Neural-network predictions (not calculations):

amorphous SiO2/HfO2 with a mixed-oxide dipole layer (75% Th, 25% Be) / ML-r2SCAN meta-GGA (remark: a learned potential made the glass; this method failed a lab check; the HfO2 is largely crystalline) / V_t shift: -0.32 V